According to ML-r2SCAN+U, MoK2F6 in P-3m1 (300 K) has a phonon frequency below which 50% of the heat is carried of 55.2 1/cm.
At the ML-DFT-r2SCAN level, Ta2O5 in P-3c1 (300 K) shows a phonon frequency below which 50% of the heat is carried of 56.0 1/cm.
According to ML-DFT-r2SCAN, AgYCaS3 in P21/m (300 K) has a phonon frequency below which 50% of the heat is carried of 40.3 1/cm.
According to ML-r2SCAN+rVV10, Ra2P2S6 in C2/m (300 K) has a phonon frequency below which 50% of the heat is carried of 26.1 1/cm.